| compound | space group | functional | estimated band gap [eV] |
|---|---|---|---|
| SiLiB | F-43m | ML-HSE06 | 0.61 |